formula, space group, method, result
MgBeSnSe4, I-4, ML-r²SCAN+rVV10, effective mass (holes) 0.9 m₀
ordered Mg2.5Zn2.5InSb4, #52, ML-r2SCAN meta-GGA, ΔH_f -0.2 eV per atom
Sr (001)–fluorite-type CaF2 (111) interface, -, ML-r²SCAN+rVV10 with HSE06 band edges, electron barrier height 1.5 eV
Mg6In2Ge3Pt, #174, ML-r2SCAN meta-GGA, estimated E_gap 0.0 eV